## Ru on diamond(110)
ML-r²SCAN results
specific interface energy γ_i: 4.33 J/m^2

## Ru(La) alloy at 550 K
ML-r²SCAN results
grain boundary segregation free energy: -1.62 eV

## orthorhombic lithium bismuth sulfide Li2BiS3 [Immm]
ML-r²SCAN results
shear elastic modulus: 27.1 GPa

## orthorhombic rubidium barium cadmium antimonide RbBa2Cd2Sb3 [Pnma]
ML-r²SCAN+rVV10 results
effective mass (holes): 0.44 m_e

## BL RuSCl
ML-r²SCAN+rVV10 results
remark: this method failed a lab check
interfacial work of separation: 0.310 J/m^2

## crystalline CuIr on amorphous ZrO2
ML-r²SCAN results
remark: a learned potential made the glass; this method failed a lab check
eWF: 4.76 eV

## monoclinic intermetallic Nb4Rh2In5 [P2/m]
ML-r²SCAN results
shear elastic modulus: 59 GPa

## Sr5SnBi9Rh4 [P-4m2]
ML-r²SCAN+rVV10 results
enthalpy of formation: -0.58 eV/atom

## orthorhombic SrCo2SiN(112) slab [Cmcm]
ML-r²SCAN results
vacuum work function: 3.31 eV

## Ca3HgTe4 [P-43m]
ML-r²SCAN+rVV10 results
static relative permittivity: 8.7

## trigonal Tl4C2O7(10-10) slab [P-3m1], from the bulk band edges
ML-r²SCAN results
ionization potential: 5.50 eV

## RhCuSi [F-43m]
ML-r²SCAN results
estimated VBM–CBM gap: 0.00 eV

## orthorhombic Rb4NaVWO4F8 [Pmm2]
ML-r²SCAN+rVV10 results
effective mass (holes): 8.6 m_e

## Ca3BN3(110) on top of tantalum disulfide (0001)
ML-r²SCAN+rVV10 results
remark: this method failed a lab check
separation work: 1.19 J/m^2

## orthorhombic zinc antimonide ZnSb [Pbca], Se_Sb, in the growth regime where the defect forms most readily
ML-r²SCAN with HSE06 band edges results
remark: further charges may be stable
defect formation enthalpy with the Fermi energy at midgap: 1.44 eV

## monoclinic Cs2H6TeO6Cl2 [P21/c]
ML-r²SCAN results
estimated VBM–CBM gap: 4.18 eV

## monoclinic Zr4Zn2Cu2SnBi(131) slab [Cm]
ML-r²SCAN results
vacuum work function: 4.09 eV

## rhombohedral MnPO3 [R-3]
ML-r²SCAN+rVV10 results
m_e*: 0.56 m_e

## a-Ga–Se–S (37 at.% Ga, 10 at.% Se and 53 at.% S)
ML-r²SCAN+D3 results
remark: a learned potential made the glass
ΔE_f: -0.65 eV/atom

## K3NbSe4 [Pnma], W on Nb's site
ML-HSE06 results
remark: further charges may be stable
E(+1/0) - E_VBM: 1.63 eV

## hexagonal intermetallic Mg6AuAl3 [P63mc]
ML-r²SCAN results
B_0: 57 GPa

## monoclinic calcium bismuth sulfide CaBi4S7 [Cm], N_S
ML-DD-RSH-CAM results
remark: further charges may be stable
acceptor ionization energy (0/-1): 0.26 eV

## tetragonal titanium cobalt carbide Ti6Co2C(112) slab [P4/mmm]
ML-r²SCAN results
vacuum work function: 3.78 eV

## hexagonal Hf2SiC(0001) slab [P63/mmc]
ML-r²SCAN results
r²SCAN adsorption energy of H: -1.57 eV